{"formula": "Fm-3m ThO2(111)/Pca21 HfO2(100) stack", "xc": "ML-r2SCAN+rVV10", "remark": "this method failed a lab check", "work per unit area to separate the interface into two free surfaces [J m⁻²]": 2.52}
{"formula": "P63/mmc Hf(10-10)/I41/a BaMoO4(001) stack", "xc": "ML-r2SCAN+rVV10", "remark": "this method failed a lab check", "work per unit area to separate the interface into two free surfaces [J m⁻²]": 2.37}
{"formula": "R-3m PtTe(0001) on R-3c AlF3(01-12), fit 2", "xc": "ML-r2SCAN+rVV10", "remark": "this method failed a lab check", "work per unit area to separate the interface into two free surfaces [J m⁻²]": 0.20}
{"formula": "Fm-3m Al(100)/C2/m Gd3BiO3(100) stack", "xc": "ML-r2SCAN+rVV10", "remark": "this method failed a lab check", "work per unit area to separate the interface into two free surfaces [J m⁻²]": 1.23}
{"formula": "P42/nmc ZrO2(101) on R-3m Bi2Te2Se(0001)", "xc": "ML-r2SCAN+rVV10", "remark": "this method failed a lab check", "work per unit area to separate the interface into two free surfaces [J m⁻²]": 0.34}
{"formula": "Fm-3m LaSb(100)/R-3m BaTiF6(01-12) stack", "xc": "ML-r2SCAN+rVV10", "remark": "this method failed a lab check", "work per unit area to separate the interface into two free surfaces [J m⁻²]": 0.50}
{"formula": "P4/mmm BaNb7O9(001)/F-43m BP(111)B stack", "xc": "ML-r2SCAN+rVV10", "remark": "this method failed a lab check", "work per unit area to separate the interface into two free surfaces [J m⁻²]": 1.50}
{"formula": "P21/c As2Se3(010)/R-3c Ga2O3(0001) stack", "xc": "ML-r2SCAN+rVV10", "remark": "this method failed a lab check", "work per unit area to separate the interface into two free surfaces [J m⁻²]": 0.45}
{"formula": "C2/m TaSb2(20-1) on Fm-3m KH(110)", "xc": "ML-r2SCAN+rVV10", "remark": "this method failed a lab check", "work per unit area to separate the interface into two free surfaces [J m⁻²]": 0.65}
{"formula": "P6/mmm YGa2(0001) on R3c ZnSnO3(11-20)", "xc": "ML-r2SCAN+rVV10", "remark": "this method failed a lab check", "work per unit area to separate the interface into two free surfaces [J m⁻²]": 4.02}
{"formula": "Pm-3m SrTiO3(100)/Pm-3m BaNbO3(100) stack, fit 3", "xc": "ML-r2SCAN+rVV10", "remark": "this method failed a lab check", "work per unit area to separate the interface into two free surfaces [J m⁻²]": 2.94}
{"formula": "P4/nmm SrTiN2(001)/Pnnm Bi2O2S(110) stack", "xc": "ML-r2SCAN+rVV10", "remark": "this method failed a lab check", "work per unit area to separate the interface into two free surfaces [J m⁻²]": 0.81}